Machine-learning estimates, not calculations

alpha-quartz SiO2 (P3221), Si atom occupying an O site next to a vacancy on the Si site; ML-estimated HSE06 (remark: shallow levels aren't counted); 0/-1 level below the conduction band minimum: 2.82 eV